Surrogate-model predictions

formula & space group & case & functional & result \\
\hline
MgO & Fm-3m & Sr_Mg-Na_i complex & ML-predicted HSE06 & fixed-charge binding energy for Sr_Mg(0) + Na_i(+1) → Sr_Mg–Na_i(+1) 0.01 eV \\
bixbyite Y2O3 & - & Lu substituting for Y next to Y at an O site & estimated HSE06 & pair binding energy (Lu_Y(0) + Y_O(0) → Lu_Y–Y_O(0)) 0.53 eV \\
bulk hexagonal BN & - & single Hf atom replacing B in the first coordination shell of interstitial Cl & surrogate HSE06 & pair binding energy (Hf_B(-1) + Cl_i(-1) → Hf_B–Cl_i(-2)) 1.05 eV \\
Hf0.5Zr0.5O2 in hafnia's polar orthorhombic form, with Hf and Zr in alternate (001) planes & - & Si on Hf's site next to Zn on Hf's site & ML-predicted HSE06 & binding energy when E_F lies at mid-gap 0.67 eV \\
zinc-blende InP & #216 & P on the In site adjacent to the vanadium interstitial & surrogate HSE06 hybrid DFT & pair binding energy ((P$_{In}$–vanadium$_{i}$)$^{+2}$ formed from P$_{In}^{+1}$ + vanadium$_{i}^{+1}$, positive if bound) 0.96 eV \\
diamond cubic Si & Fd-3m & complex of an extra Fe atom between lattice sites and Bi at a site normally held by Si at nearest-neighbour separation & surrogate HSE06 & fixed-charge binding energy (q = 0) 0.09 eV \\
hafnon (HfSiO4) & - & nearest-neighbor pair of a F_O substitution and an As_O substitution & ML-HSE06 & stabilization energy of the pair in As_O(+5) + F_O(+1) → As_O–F_O(+6) -1.54 eV \\
bixbyite In2O3 & - & Hf in place of one In atom next to a Sr atom occupying an In site & ML-HSE06 & binding energy when E_F lies at mid-gap 0.53 eV \\
crystalline InGaZnO4, with Ga and Zn ordered in rows & - & substitutional B on the Ga site and the Be-on-Zn substitution side by side & surrogate HSE06 & charge-neutral pair binding energy 0 eV \\
zinc-blende SiGe & - & carbon replacing a germanium atom paired with a phosphorus atom occupying a germanium site, an ordered alloy & surrogate HSE06 & charge-neutral pair binding energy -0.05 eV \\
cuprite Cu2O & - & K_Cu-N_O pair & estimated HSE06 & fixed-charge binding energy (q = +1) 0.2 eV \\
rutile SnO2 & - & Be atom occupying a Sn site next to In in place of one Sn atom & ML-HSE06 & binding energy (positive if they attract) (Be_Sn(-1) + In_Sn(-1) → Be_Sn–In_Sn(-2)) 0.02 eV \\